amorphous Sm0.8Sc0.2O1.5 on Si was studied in ML-r2SCAN with hybrid band edges (remark: a learned potential made the glass; this method failed a lab check; 4f levels left out), where its ΔE<sub>c</sub> (Sm<sub>0.8</sub>Sc<sub>0.2</sub>O<sub>1.5</sub> minus Si) equals 1.6 eV.
Within ML-r2SCAN with hybrid band edges, amorphous Al0.5Ti0.5O1.5N0.17 on Ge7Sn (remark: a learned potential made the glass; this method failed a lab check) is found to have a ΔE<sub>c</sub> (Al<sub>0.5</sub>Ti<sub>0.5</sub>O<sub>1.5</sub>N<sub>0.17</sub> minus Ge<sub>7</sub>Sn) of 1.8 eV.
Within ML-r2SCAN with hybrid band edges, amorphous Nb0.8Hf0.2O2.06N0.23 on 4H-SiC (remark: a learned potential made the glass; this method failed a lab check) is found to have a ΔE<sub>c</sub> (Nb<sub>0.8</sub>Hf<sub>0.2</sub>O<sub>2.06</sub>N<sub>0.23</sub> minus 4H-SiC) of -0.4 eV.
amorphous B0.6Ga0.4O1.5 on 4H-SiC was studied in ML-r2SCAN with hybrid band edges (remark: a learned potential made the glass; this method failed a lab check), where its ΔE<sub>c</sub> (B<sub>0.6</sub>Ga<sub>0.4</sub>O<sub>1.5</sub> minus 4H-SiC) equals 1.0 eV.